ML-PBEsol with spin–orbit coupling predicts that Nd<sub>3</sub>YSb<sub>4</sub> (No. 193) has an electron-phonon resistivity at 300 K of 38.7 micro-ohm cm.
ML-r2SCAN gives ZrRh<sub>4</sub>Zn (No. 216) an electron-phonon resistivity at 300 K of 38.5 micro-ohm cm.